Machine-learning estimates, not calculations

At the ML-predicted HSE level, a Cu dopant on a Si site neighboring a Se dopant on an O site in low quartz (SiO2) (remark: shallow levels aren't counted) shows a (3−/2−) triple acceptor level above the valence band of 5.61 eV.